At the ML-r2SCAN with HSE06 band edges level, v<sub>O</sub> in hexagonal CsGdO<sub>2</sub> (space group P6<sub>3</sub>/mmc) (remark: further charges may be stable) shows a trap level E<sub>t</sub> − E<sub>v</sub> (1−/0) of 4.5 eV.
At the ML-r2SCAN with HSE06 band edges level, Zr<sub>Si</sub> in monoclinic SiS<sub>2</sub> (space group P2<sub>1</sub>/c) (remark: further charges may be stable) shows a trap level E<sub>t</sub> − E<sub>v</sub> (1−/0) of 3.4 eV.